In place of calculations or measurements, all entries below give a machine-learned model's estimate of what the named method would yield. Some random noise has been added.

The short answer is that the ML-r2SCAN interfacial segregation energy (energy at the preferred interface site, taking the semiconductor interior as zero) for the iron interstitial placed at the LaSi2-on-Ge(001) interface (remark: an idealized interface) is -2.07 eV.
For the E_b (neutral defects, energy released on pairing) for Cl on Se's site next to interstitial Pt in zinc-blende ZnSe (F-43m), the ML-HSE06 value is 1.0 eV.
Going by ML-HSE06, the binding energy (neutral pair from neutral constituents, positive = bound) for a nitrogen interstitial paired with a substitutional niobium atom in diamond cubic silicon (Fd-3m) should be 2.87 eV.
We consider the V_{Si}–Ru_{Si} complex in zinc-blende SiGe (F-43m, cubic, alloy in an ordered configuration), for which the ML-HSE06 binding energy (positive if they attract) (between neutral defects) is about 0.3 eV.
For a gallium vacancy neighboring a ruthenium-on-gallium substitution in cubic gallium arsenide, the E_b for neutral defects (> 0 is attractive) at the ML-HSE06 level of theory is about 0.57 eV.
ML-r2SCAN | the Sr(111)/TiAl-terminated Ti3AlC(001) (antiperovskite structure) stack with 4.3 atoms/nm² of oxygen between the layers (remark: not checked against measurements) | relaxed interfacial work of separation | about 0.8 J/m²
If ML-r2SCAN+rVV10 is used for La(111) bonded to Ti2N(101) (anti-rutile structure) with a sheet density of 1.3e15 oxygen atoms per cm² in between (remark: this method has passed no lab check, and failed one on pairs that react), the resulting relaxed work of separation (cost per unit area of detaching the film, with the impurity on the more favourable face) is 2.4 J/m².
The ML-r2SCAN+rVV10 functional places the interfacial work of separation for HfC(001) (rock salt structure) covered first with a sheet density of 8.4e14 nitrogen atoms per cm² and then with Ag(001) (remark: this method has passed no lab check, and failed one on pairs that react) at 1.39 J/m².
Our ML-r2SCAN+rVV10 estimate of the work of separation (relaxed, with the impurity staying on whichever surface gives the lower energy) for an overlayer of Pd(001) on TiO2(110) (rutile structure) with 1.4e15 boron atoms per square centimetre at the buried interface (remark: this method failed a lab check: a work of adhesion's change between two substrates) is 1.3 J/m².
The binding energy (positive if they attract) (between neutral defects) for a vacancy of Sb next to La on Ga's site in zinc-blende GaSb (F-43m), according to ML-HSE06, is 2.5 eV.
With exchange and correlation described by ML-r2SCAN, the relaxed work of separation (impurity left on the energetically preferred surface) for the Sb(0001)/La2O3(0001) (A-type sesquioxide structure) junction incorporating oxygen at 0.57 monolayer coverage (remark: not checked against measurements) is about 0.5 J/m².
In this work, the pair binding energy (neutral defects, positive if bound) for Br on Ge's site next to S on Ge's site in diamond-cubic Ge (Fd-3m) at the ML-HSE06 level is 2.28 eV.
The short answer is that the ML-HSE06 binding energy (positive if they attract) (between neutral defects) for a nearest-neighbor Va_O–Niᵢ pair in rocksalt magnesium oxide is about 4.9 eV.
Next is Pt2Ge on Si(001) with substitutional sulfur on the Si site at the interface (remark: an idealized interface), where ML-r2SCAN puts the segregation energy (best interface site versus semiconductor bulk, negative values favour pile-up) at about -2.4 eV.
ML-HSE06 predicts the sequential binding energy (energy with which the preformed neutral cluster holds one further neutral interstitial) for the palladium interstitial attached to a vacancy decorated with three Sb on adjacent substitutional sites in silicon-I to be 2.3 eV.
ML-r2SCAN predicts the bulk-to-interface segregation energy for the Mo3Si/Si(111) heterointerface hosting magnesium substituting for Si (remark: an idealized interface) to be -3.0 eV.
For the relaxed interfacial work of separation for a film of RuAl(110) on HfO2(210) (polar orthorhombic hafnia structure) with fluorine at an areal density of 4.4 nm^-2 at the interface (remark: this method failed a lab check: a work of adhesion's change between two substrates), the ML-r2SCAN+rVV10 value is 1.4 J/m².
